1. Mo(110) on Pb-terminated PbTiO3(100): ML-r2SCAN+rVV10 (remark: this method failed a lab check) work of separation (WoS) 1.28 J/m^2